orthorhombic Cd2MgTe2S (Cmc21, no. 36) by ML-r2SCAN+rVV10 => elastic modulus (E) 39.8 GPa
tetragonal Ca4Mg3Si (P4/mmm, no. 123) by ML-r2SCAN => elastic anisotropy index Aᵁ 2.9
RaNb5O8 (P4/m) by ML-r2SCAN => volumetric mass density 7.28 g cm⁻³
tetragonal CeIr2B2C (I4/mmm, no. 139) by ML-r2SCAN => imaginary part of the dielectric constant due to interband transitions at 1 eV 36.5
monoclinic Zr2ZnTe3 (Cm, no. 8) by ML-r2SCAN => imaginary part of the dielectric constant due to interband transitions at 0.5 eV 23.6
monoclinic In2SiS4 (C2/m, no. 12), evaluated at temperature T = 300 K by ML-r2SCAN+rVV10 => volumetric heat capacity at constant volume 1.68 MJ/(m³ K)
tetragonal Na3SrCa2Np3S9 (P4mm, no. 99) by ML-r2SCAN => polaron mass for electrons 0.65 m_e
ScAs(100) on top of Cu2CdSnTe4(001) by ML-r2SCAN+rVV10 => shortest distance across the interface 2.40 Å